Estimates for ideal, clean interfaces

[ML-r2SCAN+rVV10] Ru7B3 (10-10)/TaSb2 (20-1) interface: ideal work of separation (W_sep) = 2.83 J/m2
[ML-r2SCAN+rVV10] Cmcm TaB(010) on R-3m Th3N4(0001) (remark: this method failed a lab check: work of separation): ideal work of separation (W_sep) = 3.52 J/m2
[ML-r2SCAN+rVV10] Al (110)/PbBi2S4 (001) interface (remark: this method failed a lab check: work of separation): ideal work of separation (W_sep) = 1.11 J/m2
[ML-r2SCAN+rVV10] Ir (111)/B-terminated MgB2 (0001) stack (remark: this method has passed no lab check, and failed one on pairs that react): separation work = 4.92 J/m2
[ML-r2SCAN+rVV10] TiAl3 (101)/OsSi (100) interface (remark: this method failed a lab check: work of separation): ideal work of separation (W_sep) = 4.31 J/m2
[ML-r2SCAN+rVV10] Be (0001)/CoGe2 (110) interface: ideal work of separation (W_sep) = 2.86 J/m2
[ML-r2SCAN+rVV10] R-3m KLaO2(0001) on P-3m1 CaZn2As2(0001): ideal work of separation (W_sep) = 0.36 J/m2
[ML-r2SCAN+rVV10] HfB12 (100)/Cr3C (011) interface: ideal work of separation (W_sep) = 5.21 J/m2
[ML-r2SCAN+rVV10] HfB2 (10-11)/RhSi (110) interface: ideal work of separation (W_sep) = 2.92 J/m2
[ML-r2SCAN+rVV10] P63/mmc Mo2GaC(10-10) on F-43m ScPtSb(100) (remark: this method failed a lab check: work of separation): ideal work of separation (W_sep) = 1.64 J/m2
[ML-r2SCAN+rVV10] Au (001)/LaGaO3 (100) stack (remark: this method failed a lab check: a work of adhesion's change between two substrates): separation work = 0.99 J/m2
[ML-r2SCAN+rVV10] RhTe (10-10)/TlBr (100) interface (remark: this method failed a lab check: work of separation): ideal work of separation (W_sep) = 0.27 J/m2
[ML-r2SCAN+rVV10] InP (110)/BaBiO3 (111) interface: ideal work of separation (W_sep) = 1.72 J/m2
[ML-r2SCAN+rVV10] R-3m B6O(01-12) on Pbca ZnAs(100): ideal work of separation (W_sep) = 2.36 J/m2
[ML-r2SCAN+rVV10] hexagonal La (0001)/V6C5 (0001) interface: ideal work of separation (W_sep) = 3.32 J/m2
[ML-r2SCAN+rVV10] Cu (001)/Ni2Si (101) stack (remark: this method has passed no lab check, and failed one on pairs that react): separation work = 3.42 J/m2